Estimates, from a fitted model

# ML-estimated bulk modulus [GPa]; ML-estimated enthalpy of formation ΔH_f [eV/atom]; ML-estimated Young's modulus [GPa]; ML-estimated Debye temperature θ_D [K]
K3Ta2 (#15) = 11.5 0.29 13 114
Al6P = 81 -0.14 100 465
Tm0.94Lu0.06P = 98 -1.73 150 342
Ca9In2P8 = 51 -1.17 76 352
Sc0.5Zr0.16F3.84 = 15.1 -2.59 26 267
Ag0.05K3.95HgP2 = 18.8 -0.47 22 180
Mg7Co3 = 61 -0.01 90 385
TiIO = 34.8 -2.19 60 222